Values estimated by a neural network for real and hypothetical materials

ML-r2SCAN+rVV10 predicts that orthorhombic rubidium cadmium bromide in Pna2₁, no. 33 (remark: without LO-TO splitting) has a highest optical phonon frequency at Γ of 190 cm-1.
ML-r2SCAN gives tetragonal Fe₄Ti₄Ge₇ in I4/mmm, no. 139 (remark: without LO-TO splitting) a highest optical phonon frequency at Γ of 345 cm-1.
ML-r2SCAN predicts that tetragonal BaGeP₂ in I-42d, no. 122 (remark: without LO-TO splitting) has a highest optical phonon frequency at Γ of 374 cm-1.
ML-r2SCAN+rVV10 gives Fr2AgGaCl6 in P21/m (remark: without LO-TO splitting) a highest optical phonon frequency at Γ of 347 cm-1.
ML-r2SCAN gives triclinic Sn₃Bi₄O₁₂ in P1, no. 1 (remark: without LO-TO splitting) a highest optical phonon frequency at Γ of 707 cm-1.
ML-r2SCAN+U+rVV10 predicts that trigonal sodium hexachloromolybdate(III) in P-31c, no. 163 (remark: without LO-TO splitting) has a highest optical phonon frequency at Γ of 312 cm-1.
ML-r2SCAN gives monoclinic Cd₄OS₃ in C2, no. 5 (remark: without LO-TO splitting) a highest optical phonon frequency at Γ of 428 cm-1.
ML-PBE0 predicts that orthorhombic HfLa₄O₈ in Cmc2₁, no. 36 (remark: without LO-TO splitting) has a highest optical phonon frequency at Γ of 670 cm-1.
ML-r2SCAN gives NaBO2 in Cc (remark: without LO-TO splitting) a highest optical phonon frequency at Γ of 1494 cm-1.
ML-r2SCANh gives orthorhombic Ba₂GeZr₄ in Pnma, no. 62 (remark: without LO-TO splitting) a highest optical phonon frequency at Γ of 215 cm-1.
ML-r2SCAN predicts that NaTiVO5 in C2/c (remark: without LO-TO splitting) has a highest optical phonon frequency at Γ of 965 cm-1.
ML-PBEsol+U gives monoclinic cobalt niobate in C2/m, no. 12 (remark: without LO-TO splitting) a highest optical phonon frequency at Γ of 839 cm-1.
ML-r2SCAN+rVV10 predicts that chalcopyrite BeGeAs₂ (remark: without LO-TO splitting) has a highest optical phonon frequency at Γ of 550 cm-1.
ML-r2SCAN predicts that tetragonal GaInMnS₄ in I-4, no. 82 (remark: without LO-TO splitting) has a highest optical phonon frequency at Γ of 350 cm-1.
ML-r2SCAN predicts that trigonal Mg₂SrS₃ in P-3m1, no. 164 (remark: without LO-TO splitting) has a highest optical phonon frequency at Γ of 349 cm-1.
ML-r2SCANh gives LiNpO2(PO4) in P-1 (remark: without LO-TO splitting) a highest optical phonon frequency at Γ of 1137 cm-1.
ML-HSE06 predicts that monoclinic Na₃GeNbSi₃O₁₂ in Cc, no. 9 (remark: without LO-TO splitting) has a highest optical phonon frequency at Γ of 1140 cm-1.
ML-r2SCAN gives orthorhombic NiHoGe₃ in Cmmm, no. 65 (remark: without LO-TO splitting) a highest optical phonon frequency at Γ of 320 cm-1.
ML-r2SCAN predicts that CaBi(AsO4)Cl2 in P-1 (remark: without LO-TO splitting) has a highest optical phonon frequency at Γ of 852 cm-1.
ML-r2SCAN gives trigonal BiTa₆GdO₁₈ in P3, no. 143 (remark: without LO-TO splitting) a highest optical phonon frequency at Γ of 934 cm-1.
ML-r2SCAN predicts that rhombohedral Ir₃Tl₂O₈ in R-3m, no. 166 (remark: without LO-TO splitting) has a highest optical phonon frequency at Γ of 623 cm-1.
ML-r2SCAN+rVV10 predicts that orthorhombic Cs₂MgSi₂Ru₂Se₁₀ in Pmn2₁, no. 31 (remark: without LO-TO splitting) has a highest optical phonon frequency at Γ of 467 cm-1.
ML-r2SCAN+rVV10 predicts that monoclinic Pd₃NiV₆Ta₂Se₈S₁₆ in C2/m, no. 12 (remark: without LO-TO splitting) has a highest optical phonon frequency at Γ of 451 cm-1.
ML-r2SCAN+U gives rhombohedral ScPd₃Ba₄O₁₂ in R-3m, no. 166 (remark: without LO-TO splitting) a highest optical phonon frequency at Γ of 682 cm-1.